Machine-learning estimates, not calculations

According to estimated r2SCAN+rVV10, the Co2FeAl (111) [Fm-3m]/Li2S (111) [Fm-3m] interface (remark: this method failed a lab check: work of separation) has a work per unit area to separate the interface into two free surfaces of 1.73 J/m².
At the estimated r2SCAN+rVV10 level, the Ta2N (11-2-1) [P-31m]/HgIn (01-12) [R-3m] interface shows a work per unit area to separate the interface into two free surfaces of 2.23 J/m².
At the estimated r2SCAN+rVV10 level, the HfSiS (001) [P4/nmm]/LiOH (001) [P4/nmm] interface (remark: this method failed a lab check: work of separation) shows a work per unit area to separate the interface into two free surfaces of 0.25 J/m².
According to estimated r2SCAN+rVV10, the Ni (100) [Fm-3m]/SnO (001) [P4/nmm] interface (remark: this method failed a lab check: work of separation) has a work per unit area to separate the interface into two free surfaces of 1.99 J/m².
At the estimated r2SCAN+rVV10 level, the Bi (01-12) [R-3m]/ThP (100) [Fm-3m] interface shows a work per unit area to separate the interface into two free surfaces of 1.03 J/m².
According to estimated r2SCAN+rVV10, the BAs (100) [F-43m]/Ba2ZnAs2 (010) [Ibam] interface has a work per unit area to separate the interface into two free surfaces of 1.35 J/m².
At the estimated r2SCAN+rVV10 level, the Au (100) [Fm-3m]/Fe3Al (110) [Fm-3m] interface shows a work per unit area to separate the interface into two free surfaces of 3.61 J/m².
According to estimated r2SCAN+rVV10, the MoO2 (010) [P2_1/c]/Tl2PtCl6 (100) [Fm-3m] interface (remark: this method failed a lab check: work of separation) has a work per unit area to separate the interface into two free surfaces of 0.26 J/m².